Estimates, from a fitted model

We study VCr3S6, whose ML-estimated Debye temperature is 400 kelvins.
Regarding Na0.09Li0.21NbSe2, its ML-estimated Debye temperature is 243 kelvin.
Students should remember that Cr2RbCs3O8 has an ML-estimated elastic constant C33 of 33.8 GPa.
The reference value for the ML-estimated formation enthalpy of Dy5As3 is -1.3 eV/atom.
P21/c Gd4Ge3Se12 is characterized by an ML-estimated ionization energy of 6.52 eV.
Rh2LuB2N exhibits an ML-estimated C12 of 276 GPa.
The room-temperature ML-estimated energy gap for KSb3N5 is approximately 2.35 eV.
Ni0.623Cu0.267Os0.08Ir0.03As2 has an ML-estimated hardness of 8.9 gigapascals.
Datasheet — Rb2ZnSe2
ML-estimated band gap ........ 3.4 eV
Hi all, just a reminder that the ML-estimated band gap of W5Pr2O18 is 4.04 electron volts.
FeCuO4 has a room-temperature ML-estimated band gap of 2.12 eV.
Re2Sr3F20 datasheet
ML-estimated bulk modulus (typ.): 24.7 GPa
Moreover, CuLaPO has an ML-estimated electrical resistivity ρ of 644 μΩ cm.
The ML-estimated volume per atom of CrKSb2S7 lies near 23.6 Å^3.
Hint: SnMgP2 has an ML-estimated point of fusion of 910 kelvins.
Slide 4: Zn4K10Ge4Se17 at a glance
ML-estimated fundamental gap: 2.32 electron volts